| Crystal | Symmetry | Method | Remark | Result |
|---|---|---|---|---|
| Al0.6N0.4O1.9 in contact with 1L WSe2 | - | ML-r2SCAN with hybrid band edges | a learned potential made the glass; this method failed a lab check | ΔEc (insulator relative to the semiconductor) 0.83 eV |
| Ta2C(0001) [P-3m1]/Pb2ZrTiO6(110) [I4mm] [perovskite (100)] Schottky contact | - | ML-r2SCAN+rVV10 with HSE06 band edges | this method failed a lab check | Schottky barrier Φn 0.42 eV |
| PoBrCl3 (011) | Immm, #71 | ML-r2SCAN+rVV10 | - | E_surf 0.12 J m-2 |
| Bi2LaLi2Na | P-3m1, #164 | ML-r2SCAN+rVV10 | - | hole effective mass 0.272 m₀ |
| Ca3Au4Al4 | Pbcn | ML-r²SCAN | - | plasma frequency 3.58 eV |
| Sn2ZnTi5Li2O14 | P1, #1 | ML-r²SCAN | - | electron band mass 4.0 m₀ |
| Li2ZrF6(10-10) [P-31m] on Pt2Si(100) [I4/mmm] | - | ML-r2SCAN+rVV10 | this method failed a lab check | work of separation W_sep 0.32 J m-2 |
| VSr2TlO6 (12-32) | R-3, #148 | ML-r²SCAN | - | E_surf 0.89 J m-2 |